LaNiGe₃ (No. 194) was studied in ML-PBEsol, where its estimated band gap equals 0.0 eV.
S vacancy in KTlSiSeS2 (C2/m) (in the growth that favours it most) was studied in ML-r²SCAN+rVV10 with HSE06 band edges (remark: further charges may be stable), where its formation energy with Fermi level in mid gap equals 1.2 eV.
A neutral Ba vacancy (V_Ba) in BaAuSi (No. 4) (Ba-rich chemical potentials) was studied in ML-r2SCAN, where its formation energy equals 2.9 eV.
Within ML-r2SCAN, Bi4PtO7 (C2/m) is found to have a hole mass of 1.4 m_e.
amorphous Ge38Fe30Ti27Zn5 oxide was studied in ML-r2SCAN (remark: a learned potential made the glass), where its static dielectric constant equals 13.
Lu6WO12 (R-3) was studied in ML-r2SCAN, where its bulk modulus equals 165 GPa.
Within ML-r²SCAN+rVV10 with HSE06 band edges, a Li-on-Cd substitution (Li_Cd) in ordered Cd₀.₈Zn₀.₂Te (No. 160) (defect formation energy minimized over growth conditions) (remark: further charges may be stable) is found to have a formation energy with Fermi level in mid gap of 0.1 eV.
non-crystalline Hf₀.₄₉Ta₀.₃₂Y₀.₁₉O₀.₉₇N₀.₇₃ was studied in ML-r²SCAN+rVV10 (remark: a learned potential made the glass), where its density equals 8.9 g/cm³.
Within ML-r²SCAN+rVV10, Ir(111) on CoSi2(110) (fluorite structure) (remark: this method failed a lab check) is found to have a work of separation of 4.7 J/m².
ZrAlIn (No. 186) was studied in ML-r2SCAN, where its shear modulus equals 61 GPa.
Within ML-r2SCAN, a-SiO₂/(Sn,V)Ox/a-HfO₂ (Sn:V = 75:25 in the interlayer) (remark: a learned potential made the glass; this method failed a lab check; the HfO2 is largely crystalline) is found to have a threshold shift of -0.08 V.
Within ML-r²SCAN+rVV10, a (0001)-oriented surface of Ca₂RhInGaAs₃ (No. 187) is found to have a work function of 4.5 eV.
Within ML-HSE06 on a learned potential's paths, migration of the Ca vacancy in Ca₂CdTeO₆ (No. 14) (ion charge: 2, path: the easiest) is found to have a migration barrier of 2.2 eV.
Within ML-r²SCAN and HSE06, Zn₆PdPt₂O₁₂ (No. 1) is found to have a static dielectric constant of 12.
Na3AsTe3 (P213) was studied in ML-r²SCAN+rVV10, where its shear modulus equals 9 GPa.
An Au vacancy (V_Au) in Au₂O₃ (No. 43) was studied in ML-HSE06 (remark: further charges may be stable), where its transition level above valence band (0/-1) equals 1.6 eV.
the Au(111)/ML SnSe contact was studied in ML-r²SCAN+rVV10 with HSE06 band edges (remark: this method failed a lab check), where its electron barrier equals 1.0 eV.
non-crystalline (Al₂O₃)₀.₃₈₈(In₂O₃)₀.₃₃₆(GeO₂)₀.₂₇₆ was studied in ML-r²SCAN+rVV10 (remark: a learned potential made the glass), where its formation energy equals -2.4 eV/atom.
Within ML-r2SCAN, a HfSi contact to BP(110) is found to have an interface energy of 1.5 J/m².
Within ML-r²SCAN+rVV10, amorphous Sb16Se75Te9 (remark: a learned potential made the glass) is found to have a Young's modulus of 16 GPa.
tetragonal BaTiO₃(110) grown on hexagonal SrIn₂P₂(0001) was studied in ML-r²SCAN+rVV10 (remark: this method failed a lab check), where its work of separation equals 1.0 J/m².
Within ML-r2SCAN, Mg and Nb on each other's sites in Nb8Mg (I4/mmm) (charge: 0) is found to have an energy to exchange two nearby atoms of 0.2 eV.
A single Ru ↔ Y site swap in YRu₂ (No. 194) (charge: 0) was studied in ML-r2SCAN, where its energy to exchange two nearby atoms equals 3.2 eV.
Within ML-r2SCAN, barium dissolved at low concentration in fcc Ga is found to have a heat of solution from its element of 1.4 eV.